Machine-learning estimates, not calculations

| Crystal | Space group | Case | Method | Result |
|---|---|---|---|---|
| 2H-AlN | - | (Mn_{i}–S_{N}) defect complex | ML-estimated HSE06 | pairing energy ((S_{N}–Mn_{i})^{••••} from S_{N}^{•} + Mn_{i}^{•••}, positive = bound) -1.69 eV |
| monoclinic ZrO2 | P2_1/c | (W_{Zr}–Ta_{Zr}) defect complex | estimated HSE06 | pairing energy ((Ta_{Zr}–W_{Zr})′′ from Ta_{Zr}^{×} + W_{Zr}′ + e⁻, positive = bound) 0.15 eV |